Learned estimates of DFT results (not calculations)

At the ML-r2SCAN+U level, TiSnO4 (space group #65) shows a bulk modulus of 222 GPa.
According to ML-r2SCAN, Sr2ZnMoO6 (space group #12) has a bulk modulus of 148 GPa.
According to ML-r2SCAN+rVV10, Au2CMg (space group #225) has a bulk modulus of 135 GPa.
According to ML-r2SCAN+D4, SnTeO (space group #11) has a bulk modulus of 29 GPa.